Rough figures, taken from calculations and perturbed at random.

Within approximate HSE06 (Ansatz, unrelaxed, k points: 2), the electron injection barrier shift for P for Si in plane 2 (site 1, with 4 Si as neighbours) at a contact of amorphous Ni0.50Si0.50 on Si, sample 3 comes to -0.60 eV.
Estimated E_mig for 3D diffusion for diffusion of B-site Ga via B vacancies in zinc-blende boron nitride (3- charge state) (approximate hybrid DFT (HSE06)): 3.16 eV.
For R3m MoS2(0001) on P31c Si3N4(10-10), we find the approximate r²SCAN+rVV10 with HSE06 band edges CBO (film relative to the substrate) to be -4.16 eV.
Question: For a Zn0.9375Cd0.0625S0.375Se0.625/GaAs heterostructure on GaAs(110), what is the VBO (first layer relative to the second layer) in approximate HSE06+SOC? Answer: -1.1 eV.
What does approximate DFT (r2SCAN) give for the Gibbs energy of GB segregation of Rh alloyed with K (T = 900 K)? about -1.7 eV.
This section concerns ML WS2 on a Cu(110) electrode, whose unrelaxed work of separation W_sep in approximate r²SCAN+rVV10 is about 0.7 J/m2.
The approximate DFT (r2SCAN) value of the segregation energy from bulk Si0.75Ge0.25 for S in place of Ge or Si at the interface of Si0.75Ge0.25 on Si(001) (1.69×10¹⁴ per cm²) (remark: the alloy is an ordered stand-in) is about 0.0 eV.
At the approximate DFT (r2SCAN) level, the segregation energy from bulk In0.25Ga0.75N for Fe_Ga or Fe_In at the In0.25Ga0.75N/GaN(0001) interface (incorporated dose: 2.85x10^14 at/cm2) (remark: a nearly equal site gives another shift) is about 0.02 eV.
As for the (F(O)–V(O)) defect complex in rutile germanium dioxide, the metastable trap depth Ec − Et (2+/+) with approximate hybrid DFT (HSE06) comes out at 1.9 eV.
At the approximate hybrid DFT (HSE06) level, the segregation energy from bulk Si for S substituting for Ge or Si at the Si0.5Ge0.5/Si(110) heterointerface (incorporated dose: 1.19x10^14 at/cm2) (remark: the alloy is an ordered stand-in) is about -0.05 eV.
Our approximate DFT (r2SCAN) estimate of the upper-bound estimate of the three-dimensional migration energy barrier for migration of the Al interstitial in tetragonal tin monoxide (3+ charge state) (remark: The lowest form's or the saddle's largest moves, in the smaller cell and then in HSE06, add up to over 0.8 Å, so HSE06's value is less sure) is 2.12 eV.
